1. BaSi6ON8 (Imm2, No. 44), (112) facet: ML-r2SCAN meta-GGA specific surface energy 2.13 J/m2
2. Sr5Zr3Sn2S5O10 (P2, No. 3), substitutional Ba on the O site: ML-r2SCAN with HSE06 band edges (remark: further charges may be stable) acceptor ionization energy (1-/0) 2.31 eV